Surrogate-model predictions

ML-predicted hybrid DFT (HSE06) run on 4H-SiC, (P_Si–Na_i) defect complex (remark: shallow levels aren't counted) finished: E(2+/0) - E_VBM = 2.74 eV
ML-predicted DFT (r2SCAN) run on ordered Hf0.5Zr0.5O2 in Pc, no. 7, Te diffusing interstitially, ordered ferroelectric, q = 0 finished: migration barrier = 0.94 eV
ML-DFT (r2SCAN) run on ZrO2 in P42/nmc, no. 137, Zn diffusing interstitially, tetragonal, q = 0 finished: migration barrier = 1.36 eV
ML-estimated hybrid DFT (HSE06) run on AlN, (As_N–Hf_Al) defect complex finished: pair binding energy for neutral defects (energy cost of separating the pair) = 0.42 eV
surrogate hybrid DFT (HSE06) run on ceria (CeO2) in Fm-3m, C on O's site next to Ga on O's site (remark: shallow levels aren't counted) finished: E(5+/3+) - E_VBM = 1.99 eV
ML-DFT (r2SCAN) run on Sc2O3 in Ia-3, no. 206, O-vacancy-assisted migration of O-site I, bixbyite, q = +1 finished: migration barrier = 3.09 eV
ML-predicted hybrid DFT (HSE06) run on GaN, (P_Ga–Ta_Ga) defect complex finished: pair binding energy for neutral defects (energy cost of separating the pair) = 0.93 eV
surrogate DFT (r2SCAN) run on CaF2 in Fm-3m, no. 225, Ca-vacancy-assisted migration of Ca-site Y, fluorite-type, q = -1 finished: migration barrier = 2.73 eV